Machine-learning estimates, not calculations

According to ML-estimated r²SCAN+rVV10, the rhombohedral GaGeTe(0001)/rhombohedral SrZrN2(10-14) interface has a work of separation of 0.52 J m⁻².
At the ML-estimated r²SCAN+rVV10 level, I4/mmm WSi2(001) on F-43m InAs(100) (remark: this method failed a lab check: work of separation) shows a work of separation of 1.77 J m⁻².
According to ML-estimated r²SCAN+rVV10, P63/mmc BN(0001) on R-3m Ba3As2O8(0001) has a work of separation of 0.38 J m⁻².
According to ML-estimated r²SCAN+rVV10, the hexagonal NbGe2(0001)/monoclinic Nb2O5(100) interface (remark: this method failed a lab check: work of separation) has a work of separation of 1.37 J m⁻².